Rough figures, taken from calculations and perturbed at random

We ran approximate DFT-r2SCAN on V_{Al}-mediated Hf_{Al} diffusion in corundum aluminium oxide (2- charge state) and found that its migration energy for two-dimensional diffusion in the (0 0 1) plane is 2.75 eV.

When Sn migration by the interstitial mechanism in Sc2O3 (space group Ia-3) (bixbyite, charge +4) is calculated with approximate DFT-r2SCAN, the migration energy (Em) for three-dimensional transport is 2.51 eV.

When phosphorus diffusing interstitially in wurtzite beryllia (5+ charge state) is calculated with approximate DFT-r2SCAN (remark: In r2SCAN another form that isn't compact lies up to 0.1 eV below the one that the barrier counts from), the migration energy for two-dimensional diffusion in the (0 0 1) plane is 3.18 eV.